The following values are all machine-learning estimates of the named functional's results, rather than calculations or measurements. Some random noise has been added.

Q: What is the surrogate DFT-HSE06 pairing energy (neutral pair from neutral constituents, energy released on pairing) for a Be–Ta defect pair (Be(Si)–Ta(i)) in diamond cubic Si? A: about 2.69 eV.
What does surrogate DFT-HSE06 give for the binding energy (neutral pair from neutral constituents, positive = bound) of the (Ge_Si–Znᵢ) defect complex in 4H-SiC? about 0.8 eV.
The surrogate DFT-HSE06 interstitial binding energy (relative to the existing neutral cluster and a distant neutral interstitial, positive if bound) for a single manganese interstitial attached to a complex of one vacancy and three Zn on adjoining lattice sites in diamond cubic elemental silicon (Fd-3m, cubic) is 2.41 eV.
The table lists the surrogate DFT-HSE06 association energy for neutral defects (energy released on pairing) for an interstitial Ag atom complexed with an interstitial Nb atom in anatase O₂Ti (I4₁/amd, no. 141) as 0.5 eV.
Our surrogate DFT-r2SCAN estimate of the relaxed separation work for Sc-terminated ScB₂ (0001) (aluminium diboride structure) coated with Bi (0001), with silicon at 5.4 atoms per nm² at the boundary (remark: not checked against measurements) is 1.0 J/m^2.
For the cluster binding energy (isolated neutral vacancy and dopants minus the neutral cluster) for the vacancy-centred Sn2SV cluster in diamond cubic elemental silicon, the surrogate DFT-HSE06 value is 4.43 eV.
If surrogate DFT-HSE06 is used for substitutional Cr complexed with substitutional Pd in diamond cubic Si (Fd-3m), the resulting complex binding energy (positive = bound) for neutral defects is about 1.1 eV.
Checked the surrogate r2SCAN+rVV10 relaxed separation work for RuB₂ (210) (ruthenium diboride structure) coated with Sn (100), with 2.6 hydrogen atoms per square nanometre at the boundary (remark: this method has passed no lab check, and failed one on pairs that react) and got about 1.5 J/m^2.
Within surrogate DFT-r2SCAN, the impurity-modified work of separation for the In (101)/TiSi-terminated Ti₅Si₃ (0001) (Mn5Si3 structure) boundary decorated with fluorine at a coverage of 1/4 ML (remark: not checked against measurements) comes to about 0.7 J/m^2.
Evaluating the dopant segregation energy (best interface site relative to the semiconductor interior, negative if the interface is preferred) for the tin-on-Si substitution at the HfSi (FeB type)/SiGe (110) interface (remark: an idealized interface) with surrogate DFT-r2SCAN gives -0.61 eV.
Result for an As-for-N substitution adjacent to a Bi-for-N substitution in hexagonal boron nitride, surrogate DFT-HSE06 level, binding energy Eb (neutral pair from neutral constituents, > 0 is attractive): 0.4 eV.
Using surrogate DFT-r2SCAN, we find that the impurity-modified work of separation for RuAl (110) deposited over fluorine at 4.5 atoms per nm² on Sr-terminated SrZrO₃ (101) (orthorhombic perovskite structure) (remark: not checked against measurements) is about 0.6 J/m^2.
We consider W on Ge's site next to interstitial W in zinc-blende SiGe (F-43m, an ordered alloy), for which the surrogate DFT-HSE06 complex binding energy for neutral defects (energy released on pairing) is 2.10 eV.
For an overlayer of Au (001) on V-terminated VB₂ (0001) (aluminium diboride structure) with manganese at a coverage of 1/3 ML at the buried interface (remark: this method has passed no lab check, and failed one on pairs that react), the work of separation (relaxed, with the impurity staying on whichever surface gives the lower energy) expected from surrogate r2SCAN+rVV10 is about 4.2 J/m^2.
The short answer is that the surrogate DFT-r2SCAN impurity-modified work of separation for RuAl (110) deposited over chlorine impurities at 5.3e14 cm⁻² on Mg-terminated KMgF₃ (001) (cubic perovskite structure) (remark: not checked against measurements) is about 0.0 J/m^2.
Property: binding energy E_b (positive = bound) for neutral pair from neutral constituents; system: a C–F defect pair (C_Al–Fᵢ) in rhombohedral LaAlO₃; surrogate DFT-HSE06 value: about 5.1 eV.
For the complex formed by a copper interstitial and substitutional cadmium (Cu_i–Cd_Si) in diamond cubic Si, we find the surrogate DFT-HSE06 binding energy (positive if they attract) (between neutral defects) to be 1.6 eV.
The surrogate DFT-HSE06 result for the association energy for neutral pair from neutral constituents (positive if bound) of the chromium–carbon complex (Cr_i–C_i) in zinc-blende Si0.5Ge0.5 (atomically ordered alloy) is about 1.7 eV.
